Estimates from a network trained on simulations for known or invented materials:

With ML-DFT (r2SCAN), we obtain for the barium lead oxide Ba$_{2}$PbO$_{3}$ [P6$_{3}$, hexagonal] an E$_{form}$ of -2.29 eV/atom. With ML-DFT (r2SCAN), we obtain for the lanthanum gallium nitride LaGa$_{3}$N$_{4}$ [Cmc2$_{1}$, orthorhombic] a Tr(κ$_{L}$)/3 of the isotopically pure material at 300 K (BTE, r2SCAN functional) of 10.3 W/m-K. With ML-DFT (r2SCAN), we obtain for the (100) facet of aluminum indium oxide Al$_{2}$In$_{4}$O$_{9}$ [Pbam, orthorhombic] a valence band maximum below the vacuum level of 6.13 eV. With ML-DFT (r2SCAN), we obtain for amorphous Ta29Ag6Te65 (remark: a learned potential made the glass) a static dielectric constant ε$_{0}$ of 23.1. Calculations on cubic Ba$_{3}$SnO(111) on top of hexagonal V$_{2}$AlC(0001) with ML-r²SCAN+rVV10 (remark: this method failed a lab check) yield a work of interfacial separation of 2.27 J/m^2. With ML-DFT (r2SCAN), we obtain for Ba$_{2}$InH$_{6}$Ru$_{2}$Rh$_{4}$ [Cmc2$_{1}$, orthorhombic] a bulk elastic modulus of 105 GPa. With ML-HSEsol, we obtain for Na$_{4}$Li$_{2}$Cu$_{4}$SnTe$_{7}$ [C222$_{1}$, orthorhombic] an E$_{form}$ of -0.64 eV/atom. Calculations on the zinc manganese fluoride Zn$_{2}$MnF$_{6}$ [R3, rhombohedral] with ML-r²SCAN+U yield a static dielectric constant κ of 7.2. Calculations on BaIn2Se2S2 [Cccm] with ML-r²SCAN and r²SCAN+rVV10 yield an optical permittivity ε$_{opt}$ of 5.27. With ML-DFT (r2SCAN), we obtain for YZrPt [Imma] a bulk elastic modulus of 111 GPa. With ML-r²SCANh, we obtain for K12TaAsAu3O17 [P2] an E$_{form}$ of -1.47 eV/atom. Calculations on Zn0.0625Cd0.9375Te/Hg0.625Cd0.375S0.125Te0.875 on CdTe(110) with ML-HSE06+SOC (remark: this method failed a lab check) yield a band offset CBM(Hg$_{0.625}$Cd$_{0.375}$S$_{0.125}$Te$_{0.875}$) − CBM(Zn$_{0.0625}$Cd$_{0.9375}$Te) of -0.92 eV.